Neural-network predictions

Within ML-DFT-r2SCAN, Li2SrTa2O7 (P1, triclinic) is found to have a static dielectric constant ε0 of 45.6.
the Mo(110)/Hf-terminated orthorhombic perovskite-type SrHfO3(101) interface was studied in ML-r2SCAN+rVV10 with HSE06 band edges, where its Ec − EF at the interface equals 2.08 eV.
Within ML-r2SCAN+rVV10, glassy (SnO2)0.533(ZnO)0.441(Ga2O3)0.026 (remark: a learned potential made the glass) is found to have a formation energy of -1.70 eV per atom.
Within ML-DFT-PBEsol, the Y3Ti4SnAs4Se4(110) surface (Cm, monoclinic) is found to have a work function φ of 4.02 eV.
In0.125Al0.5625Ga0.3125P/Al0.625Ga0.375Sb on In0.6875Al0.3125P(001) was studied in ML-HSE06 + SOC (remark: this method failed a lab check), where its CBM of Al0.625Ga0.375Sb relative to In0.125Al0.5625Ga0.3125P equals 0.25 eV.
C12H15FN2O4 (C2, monoclinic) was studied in ML-r2SCAN+rVV10, where its G equals 6.1 GPa.
Within ML-DFT-r2SCAN, ZnLu2GeN4 (I-42m, tetragonal) (temperature: 300) is found to have an isotopically pure average lattice thermal conductivity at 300 K (r2SCAN, BTE) of 14.3 W/(m·K).
the YCu4Zn8(110) surface (I4/mmm, tetragonal) was studied in ML-DFT-r2SCAN, where its work function φ equals 4.14 eV.